Machine-learning estimates, not calculations

Ge, substitutional Zn atom neighboring a substitutional Pt atom (Zn_{Ge}–Pt_{Ge})
functional: estimated HSE06
Eb (Pt_{Ge}^{+1} + Zn_{Ge}^{-2} + h⁺ ⇌ (Pt_{Ge}–Zn_{Ge})^{0}, positive means attraction): 1.03 eV

4H-SiC [P63mc], C on the Si site neighboring an As-on-C substitution (C_{Si}–As_{C})
functional: ML-estimated HSE06
Eb (As_{C}^{+1} + C_{Si}^{0} + e⁻ ⇌ (As_{C}–C_{Si})^{0}, positive means attraction): 1.37 eV

tetragonal SnO, Sn monovacancy neighboring a Br-on-O substitution (V_{Sn}–Br_{O})
functional: ML-HSE06
Eb (EF at the CBM, positive means attraction): 1.43 eV

α-Al2O3 [R-3c], W on Al's site next to interstitial Cu
functional: surrogate HSE06
Eb (W_{Al}^{+2} + Cu_{i}^{+2} ⇌ (W_{Al}–Cu_{i})^{+4}, positive means attraction): -1.08 eV